amorphous Al0.79Si0.12Ca0.09O1.51 / ML-r2SCAN+rVV10 (remark: a learned potential made the glass) / mass density (ρ) 3.01 g/cm^3
V2AlC(0001)/K2PtCl6(111) contact / ML-r2SCAN+rVV10 with HSE06 band edges (remark: this method failed a lab check) / n-type Schottky barrier height 0.47 eV
single-layer SnSe/Nb2CS2 interface / ML-r2SCAN+rVV10 / work of separation without relaxation 0.43 J m-2
Zr6CrSb2 (space group P-62m), (10-10) surface / ML-r²SCAN / surface energy per unit area 1.43 J m-2
RbH (space group #194) / ML-r²SCAN / high-frequency dielectric constant ε∞ 2.62
Na4Sr3Y3NbGe2O18 (space group #150) / ML-r²SCAN / high-frequency dielectric constant ε∞ 3.32
NaSrRhWSe6 (space group #186), (21-30) surface plane / ML-r²SCAN / surface energy per unit area 0.30 J m-2
amorphous In0.75Zn0.1Sn0.09Al0.06O1.5 / ML-r2SCAN+rVV10 (remark: a learned potential made the glass) / Young's modulus of elasticity 111 GPa
K4Hf2(O2)2F8·H2O (space group C2/c) / ML-r2SCAN+rVV10 / ΔHf -2.93 eV atom⁻¹
Ag2CdGeS4 (space group I-42m) / ML-HSEsol / estimated bandgap energy 1.66 eV
GaAl3N4 (space group P-43m), (100) surface / ML-r²SCAN / E_ads of NH3 (r2SCAN) -1.72 eV
Mg4Te3S (space group #215) / ML-HSE06 with spin-orbit coupling where it matters, averaged at 300 K, over all directions / average effective mass of holes with the HSE06 hybrid functional 1.01 m0
Al (space group #194), dilute limit of Ru doping / ML-r²SCAN / solution energy referenced to the solute's elemental chemical potential -1.83 eV
amorphous Al0.55Hf0.25Sr0.2O1.53 / ML-r2SCAN with HSE06's shift (remark: a learned potential made the glass; this method failed a lab check) / estimated Tauc gap 5.74 eV
KInGeO3 (space group #160), (11-20) surface plane / ML-r²SCAN / surface energy per unit area 0.60 J m-2
amorphous Al69Si31 oxide / ML-r²SCAN (remark: a learned potential made the glass) / ΔEf -3.05 eV atom⁻¹
Ag0.5K0.5NbO3/KNbO3 interface on La0.5Bi0.5LuO3(001) / an ML model of a dielectric-dependent hybrid with spin–orbit coupling (remark: this method failed a lab check) / conduction band lineup (second layer measured from the first layer) -0.10 eV
KAsP2O7 (space group P21/c) / ML-r²SCAN / electron effective mass 3.3 m0
CsGdBaSe3 (space group Cmcm) / ML-r2SCAN+rVV10 (remark: without LO-TO splitting) / maximum zone-center phonon frequency (no LO-TO splitting) 178 cm⁻¹
GaGeO3F (space group #83), (100) surface plane / ML-r²SCAN / E_vac − E_VBM 8.61 eV
In0.375Al0.625P0.9375Sb0.0625/Al0.5Ga0.5As on In0.3125Al0.25Ga0.4375As(110) / ML-HSE06 with spin–orbit coupling (remark: this method failed a lab check) / conduction band lineup (second layer measured from the first layer) 0.05 eV
amorphous Zr0.48Al0.34Ta0.18O1.92 / ML-r2SCAN with HSE06's shift (remark: a learned potential made the glass; this method failed a lab check) / estimated Tauc gap 5.03 eV
β-In0.5Al0.5GaO3/β-Ga1.5In0.5O3 interface on β-AlGaO3(001) / an ML model of a dielectric-dependent hybrid with spin–orbit coupling (remark: this method failed a lab check) / conduction band lineup (second layer measured from the first layer) -0.31 eV
Mg3TeS2 (space group #9) / ML-r2SCAN+rVV10 / estimated bandgap energy 3.16 eV
Bi3PF6 (space group Pbcm) / ML-r²SCAN / static dielectric constant ε0 27.7
RbSmBeTe3 (space group #63) / ML-r2SCAN+rVV10 (remark: without LO-TO splitting) / maximum zone-center phonon frequency (no LO-TO splitting) 444 cm⁻¹
Ag2HgZnCl4 (space group #121) / ML-r²SCAN / hole eff. mass 1.48 m0
Ta(110) on top of V-ended V3Si(001) / ML-r2SCAN+rVV10 (remark: this method failed a lab check) / reversible work per unit area to separate the interface into two free surfaces 4.71 J m-2
LiZnAlF6 (space group #102) / ML-r²SCAN / estimated bandgap energy 6.70 eV
Be2SiS4 (space group Pmn21) / ML-r2SCAN, quasi-harmonic to first order / average linear CTE at 300 K (r2SCAN) 7.8 ×10⁻⁶ K⁻¹
Ti(SO4)2 (space group #146), (2-1-13) surface plane, from the bulk band edges / ML-r²SCAN / E_vac − E_VBM 9.43 eV
Sc3AlN2 (space group P63/mmc) / ML-r²SCAN / plasma energy ħω_p 3.93 eV